## SrSn6Se5S9 in P1
ML-r²SCAN+rVV10 results
CBM effective mass: 0.55 mₑ

## BaSr3Sn2 in Pmc21
ML-r2SCAN results
CBM effective mass: 0.216 mₑ